Machine-learning estimates, not calculations

## SiC (F-43m), migration of interstitial Y, 3C, charge +1
estimated r2SCAN results
migration barrier: 2.03 eV